Estimates, from a fitted model

Table. ML-estimated bulk modulus [GPa].
GeNi2, 178
AsCaSe, 44.7
Gd5Ti5O17, 197
CaMgF4, 79
TiSnPd (space group F-43m, #216), 118
MnRhO (space group P-62m, #189), 156
ZrS9As9, 15.7
K4LiTbP2CO7, 42.4
La0.9306Hf0.0094Fe4Sb12.07, 91
CsTa2O6, 123
CoSiBiBO6, 102
Hf3C, 146
Ba2GdO3, 93
Sc6MnO11, 187
K4CaBr6, 15.7
Y0.05La0.95MnO3.15, 132
MnSb4, 53
YbSn2.5Zn2.5, 58
SrReH9, 26.5
Dy2Si14SnAu6, 119
SrAg4SO6, 70
HfRhSi (space group Pnma), 193
CeGd4Co3 (space group I4/mcm, #140), 53
vanadium digermanide, 135